ML estimates:

crystal, symmetry, method, remark, result
Hf2SrCoRh2Al3, Amm2, ML-DFT (r2SCAN), -, bulk modulus 114 GPa
Zr6Pt16Pb7, P4/mbm, ML-DFT (r2SCAN), -, ΔH_f -0.7 eV/atom
CaZn2P2 (01-11) surface, P-3m1, ML-DFT (r2SCAN), -, ionization energy 4.0 eV
"interface of BaTiO3 with K0.5Ag0.5Ta0.5Nb0.5O3, pseudomorphic on SrTiO3(001)", -, an ML model of a dielectric-dependent hybrid + spin-orbit coupling, this method failed a lab check, CBO (second layer relative to the first layer) -0.2 eV